Estimated by a model fitted to DFT

According to ML-estimated r²SCAN+rVV10, dicobalt silicide (001) [Pnma] on LaGa2 (0001) [P6/mmm] has a work of separation of 3.23 J/m².
According to ML-estimated r²SCAN+rVV10, Nb2B3 (010) [Cmcm] on lithium hexafluorozirconate (10-11) [P-31m] (remark: this method failed a lab check: work of separation) has a work of separation of 0.45 J/m².
At the ML-estimated r²SCAN+rVV10 level, iron(II,III) oxide (110) [Fd-3m] on ScAlN2 (010) [Pmc21] [wurtzite (10-10)] (remark: this method failed a lab check: work of separation) shows a work of separation of 2.55 J/m².
At the ML-estimated r²SCAN+rVV10 level, ThGe (100) [Fm-3m] on Hf5Te4 (110) [I4/m] shows a work of separation of 1.22 J/m².
According to ML-estimated r²SCAN+rVV10, Ti8C5 (01-15) [R-3m] on platinum silicide (100) [Pnma] has a work of separation of 3.48 J/m².
According to ML-estimated r²SCAN+rVV10, P-62m Pt2Ge(10-10) on I4/mmm Pt2Si(101) has a work of separation of 2.9 J/m².
According to ML-estimated r²SCAN+rVV10, P-6m2 MoP(0001) on Imm2 Cu2GeTe3(121) has a work of separation of 3.01 J/m².
At the ML-estimated r²SCAN+rVV10 level, PtCoO2 (0001) [R-3m] on aluminum fluoride (0001) [R-3c] (remark: this method failed a lab check: work of separation) shows a work of separation of 1.23 J/m².
According to ML-estimated r²SCAN+rVV10, Cu(001) on WB(112) (α-MoB structure) (remark: this method has passed no lab check, and failed one on pairs that react) has a work of separation of 3.65 J/m².
At the ML-estimated r²SCAN+rVV10 level, Mo3Al2C (100) [P4132] on TaMoN (001) [P4/nmm] shows a work of separation of 2.84 J/m².
At the ML-estimated r²SCAN+rVV10 level, palladium diarsenide (111) [Pa-3] on osmium (0001) [P63/mmc] shows a work of separation of 3.37 J/m².
According to ML-estimated r²SCAN+rVV10, potassium (100) [Im-3m] on dysprosium (10-10) [P63/mmc] has a work of separation of 0.59 J/m².
According to ML-estimated r²SCAN+rVV10, zinc tin arsenide (101) [I-42d] on gallium antimonide (110) [F-43m] has a work of separation of 0.77 J/m².
According to ML-estimated r²SCAN+rVV10, lithium antimonide (111) [Fm-3m] on cobalt(II) fluoride (100) [P42/mnm] has a work of separation of 1.19 J/m².
According to ML-estimated r²SCAN+rVV10, zirconium diboride (0001) [P6/mmm] on titanium (10-11) [P63/mmc] has a work of separation of 7.58 J/m².
According to ML-estimated r²SCAN+rVV10, LuIr2 (111) [Fd-3m] on hafnium digermanide (010) [Cmcm] has a work of separation of 3.94 J/m².